{"formula": "InP/HgZnTe (Hg content 6.25%), pseudomorphic on InP(001)", "xc": "ML-HSE06 + spin-orbit coupling", "remark": "this method failed a lab check", "valence-band edge of the first layer above that of the second layer [eV]": -0.62}
{"formula": "Al0.6875Ga0.3125Sb/AlSb on In0.875Al0.125As(001)", "xc": "ML-HSE06 + spin-orbit coupling", "remark": "this method failed a lab check", "valence-band edge of the first layer above that of the second layer [eV]": 0.15}
{"formula": "Hg0.5625Cd0.4375Te/CdSe0.5625Te0.4375 on CdTe(001)", "xc": "ML-HSE06 + spin-orbit coupling", "remark": "this method failed a lab check", "valence-band edge of the first layer above that of the second layer [eV]": 0.43}
{"formula": "Al0.625Ga0.375As0.875Sb0.125/In0.3125Al0.6875As0.25P0.75 on GaAs(110)", "xc": "ML-HSE06 + spin-orbit coupling", "remark": "this method failed a lab check", "valence-band edge of the first layer above that of the second layer [eV]": 0.62}